Estimates for ideal, clean interfaces

ML-estimated r2SCAN+rVV10 gives hexagonal MoN (112̄0) covered by rhombohedral Bi₃Se₄ (0001) a work of separation W_sep of 2.03 J m-2.
ML-estimated r2SCAN+rVV10 predicts that monoclinic Pb₂O₃ (101̄) covered by tetragonal TiAl (110) (remark: this method failed a lab check: work of separation) has a work of separation W_sep of 4.58 J m-2.
ML-estimated r2SCAN+rVV10 predicts that Pm-3n Nb3Au(100) on Cmc21 Ca3Ti2O7(100) (remark: this method failed a lab check: work of separation) has a work of separation W_sep of 1.99 J m-2.
ML-estimated r2SCAN+rVV10 predicts that rhombohedral RbSmO₂ (101̄4) covered by orthorhombic La₂TiO₅ (001) has a work of separation W_sep of 1.26 J m-2.
ML-estimated r2SCAN+rVV10 predicts that scheelite CaWO₄ (112) covered by cubic MgTe₂ (100) has a work of separation W_sep of 0.72 J m-2.
ML-estimated r2SCAN+rVV10 predicts that hexagonal Hf (101̄1) covered by CsCl-type TmTl (100) has a work of separation W_sep of 2.9 J m-2.
ML-estimated r2SCAN+rVV10 predicts that orthorhombic HfSi (001) covered by delafossite PtCoO₂ (0001) has a work of separation W_sep of 5.4 J m-2.
ML-estimated r2SCAN+rVV10 gives fcc Cu (111) covered by tetragonal TiAlN₂ (110) [rock salt (100)] a work of separation W_sep of 1.89 J m-2.
ML-estimated r2SCAN+rVV10 predicts that foordite SnNb₂O₆ (100) covered by monoclinic Sr₂B₂O₅ (101) has a work of separation W_sep of 0.62 J m-2.
ML-estimated r2SCAN+rVV10 predicts that cubic ZnS (110) covered by orthorhombic YGe₃ (010) (remark: this method failed a lab check: work of separation) has a work of separation W_sep of 1.33 J m-2.
ML-estimated r2SCAN+rVV10 predicts that RuAl (110) bonded to MgO (110) (remark: this method failed a lab check: a work of adhesion's change between two substrates) has a work of separation W_sep of 2.2 J m-2.
ML-estimated r2SCAN+rVV10 gives tetragonal NbPd₃ (101) covered by tetragonal Ni₂B (211) a work of separation W_sep of 4.64 J m-2.
ML-estimated r2SCAN+rVV10 gives Pm-3m NdCd(110) on Fm-3m Cu(111) a work of separation W_sep of 2.51 J m-2.
ML-estimated r2SCAN+rVV10 predicts that TiN (001) bonded to VC (001) (remark: this method has passed no lab check, and failed one on pairs that react) has a work of separation W_sep of 1.51 J m-2.
ML-estimated r2SCAN+rVV10 gives Pm-3m TbZn(100) on C2/m ZnV2O6(001) (remark: this method failed a lab check: work of separation) a work of separation W_sep of 3.36 J m-2.
ML-estimated r2SCAN+rVV10 predicts that cubic ZrO₂ (111) covered by cubic PbSe (100) has a work of separation W_sep of 0.49 J m-2.